Crystal	Symmetry	System	Method	Remark	Result
monoclinic Ni4CuO8 (nickel copper oxide)	C2/m, No. 12	-	ML-DFT-HSE06	without LO-TO splitting	top optical phonon 684 cm⁻¹
monoclinic Ba2Bi2S5 (barium bismuth sulfide)	P21/c, No. 14	interchange of one Ba atom and one Bi atom, charge: 0	ML-DFT-r2SCAN	-	energy to exchange two nearby atoms 1.04 eV
triclinic AgO14S2Te2Y2	P-1, No. 2	calculated at 300 K	ML-DFT-r2SCAN	-	isotopically pure lattice thermal conductivity 1.55 W/(m K)
tetragonal MoO2(100)/Si2N2O(110) junction	-	-	ML-r2SCAN+rVV10	this method failed a lab check	work of separation 1.71 J/m²
PdSi deposited on amorphous Al2O3	-	-	ML-DFT-r2SCAN	a learned potential made the glass	unrelaxed work of separation 1.24 J/m²
monoclinic AsMg2S4Se2Zr	Pc, No. 7	-	ML-DFT-HSE06	-	predicted band gap 0.49 eV
Ba2ZnMoO6	Fm-3m	F on O's site	ML-r2SCAN with HSE06 band edges	further charges may be stable	transition level above valence band (+1/0) 3.05 eV
EuAuIn	Pnma	neutral Au vacancy, Au-rich	ML-DFT-r2SCAN	-	defect formation energy 1.84 eV